ML estimates (not first-principles results)

[ML-r2SCAN+U] NbCrIr2Se2O12 (Pmm2): pressure derivative of the band gap = -4 meV/GPa
[ML-r2SCAN+rVV10] La4AlCd4Ga3Te12 (P1): pressure derivative of the band gap = -76 meV/GPa
[ML-r2SCAN+U] AcFe2PaO8 (I-4m2): pressure derivative of the band gap = 2 meV/GPa
[ML-r²SCAN] Na4Gd4Ti3SiS16 (P1): pressure derivative of the band gap = -28 meV/GPa